fcc Pt(100)/cubic C(111) stack by ML-r2SCAN+rVV10 (remark: this method failed a lab check) => work of separation W<sub>sep</sub> 5.70 J/m2
tetragonal Fr<sub>2</sub>MnI<sub>5</sub> (I4mm) by ML-r2SCAN+U+rVV10 (remark: without LO-TO splitting) => top zone-centre optical mode 200 1/cm
KSrAgO4 (P1) by ML-HSE06 => electronic contribution to the dielectric constant 3.69
ScGa in contact with InAlAs<sub>2</sub>(001) by ML-r²SCAN => interfacial energy per unit area (γ<sub>int</sub>) -0.55 J/m2